Estimates for ideal, clean interfaces

Q: What does ML-r2SCAN+rVV10 give for a TiSi₂(001) (Cmcm)/cubic Si(100) stack (remark: this method failed a lab check: work of separation)?
A: The work of separation is 1.85 J/m².

Q: What does ML-r2SCAN+rVV10 give for I4/mmm Rb2CaH4(001) on Pnnm RuAs2(101)?
A: The work of separation is 0.58 J/m².